Neural-network predictions (not calculations).

When the (11$\bar{1}$) Ni$_{10}$Sc$_{2}$CaB$_{6}$ surface in No. 8 is calculated with ML-DFT (r2SCAN), the adsorption energy of H by r2SCAN is -0.86 eV. We ran ML-r2SCAN with hybrid band edges on amorphous Si0.8Mg0.2O1.16N0.5 on Si (remark: a learned potential made the glass; this method failed a lab check) and found that its electron barrier is 2.24 eV. We ran ML-r2SCAN+rVV10 on V$_{2}$UCs$_{3}$S$_{6}$ in No. 12 and found that its mean electron mass is 3.8 m_e. When Li3Co2Pd5Au10 in P4 is calculated with ML-DFT (r2SCAN), the shear modulus is 37.3 GPa. When BaSiMo28C10 in Pmn21 is calculated with ML-optB86b-vdW, the estimated band gap is 0.00 eV. When Sn(100) on top of X2 oxyorthosilicate-structured Y$_{2}$SiO$_{5}$($\bar{1}$11) is calculated with ML-r2SCAN+rVV10 with HSE06 band edges, the electron barrier is 2.92 eV. We ran ML-DFT (r2SCAN) on AgCa on amorphous Al2O3 with 7 O/nm² between them (remark: a learned potential made the glass; this method failed a lab check) and found that its effective work function is 3.66 eV. When Bi$_{2}$O$_{3}$-Al$_{2}$O$_{3}$-Nb$_{2}$O$_{5}$ glass (22 mol% Al$_{2}$O$_{3}$ and 13 mol% Nb$_{2}$O$_{5}$, balance Bi$_{2}$O$_{3}$) is calculated with ML-DFT (r2SCAN) (remark: a learned potential made the glass), the static dielectric constant is 23.3. We ran ML-r2SCAN+rVV10 on R$\bar{3}$m RbTbSe$_{2}$(0001) with a Fd$\bar{3}$m MgAl$_{2}$O$_{4}$(111) overlayer, lattice match 3 (remark: this method failed a lab check) and found that its work of separation is 1.49 J/m². When the Si$_{0.59375}$Ge$_{0.40625}$–Si$_{0.6875}$Ge$_{0.3125}$ heterointerface, coherently strained to (001)-oriented Si$_{0.375}$Ge$_{0.625}$ is calculated with ML-HSE06 with spin–orbit coupling (remark: this method failed a lab check), the hole barrier from the first layer into the second is 0.05 eV. When AlGaZr$_{4}$C$_{2}$ in No. 187 is calculated with ML-DFT (r2SCAN), the mean linear thermal expansion at 300 K is 7.1 ppm/K. We ran ML-DFT (r2SCAN) on the (11$\bar{2}$2) Os$_{2}$CrGa$_{5}$ surface in No. 152 and found that its surface energy is 1.59 J/m2.